This document contains no calculations or measurements, only machine-learned estimates of what each named method would give. Some random noise has been added.

Entry for the Au(111)/Ta3N5(011) (pseudobrookite structure) boundary decorated with P at 12.5 atoms per nm² (remark: not checked against measurements): estimated r2SCAN film-substrate work of separation (including relaxation, with the impurity remaining on the surface where it is more stable) = 0.83 J/m².
Our estimated HSE06 estimate of the pairwise binding energy for Mg at a site normally held by Mo next to Te at a site normally held by S in monolayer MoS2 (remark: all defects neutral) is 0.8 eV.
Modelling the nearest-neighbour pair of Re substituting for Ge and Pd at a site normally held by Si in SiGe (F-43m) (remark: all defects neutral) with estimated HSE06, one finds that the pairwise binding energy is about 0.5 eV.
Based on estimated HSE06, the overall cluster binding energy (all species neutral, positive when more stable than the fully separated parts) for the MgInV cluster in Ge (Fd-3m) is estimated at about 2.87 eV.
For the Pd_i defect directly beside Br at a site normally held by S in bulk 2H-WS2, the pairing energy (isolated neutral defects minus neutral pair, positive if bound) expected from estimated HSE06 is about 0.6 eV.
Estimated HSE06 predicts the binding energy (separated minus paired, all defects neutral) for the C-on-Al substitution directly beside Mn on the Al sublattice in θ-Al2O3 to be 1.0 eV.
We consider a single Te atom replacing Ge sitting between the YCu2 film and the Ge(001) surface (remark: an idealized interface), for which the estimated r2SCAN segregation energy (dopant energy at the best interface site minus that inside the semiconductor) is about -2.9 eV.
Estimated HSE06 predicts the pairing energy (isolated neutral defects minus neutral pair, positive if bound) for the Au_Si substitutional defect with a single Li atom replacing Si as its nearest neighbour in 3C-SiC to be 0.6 eV.
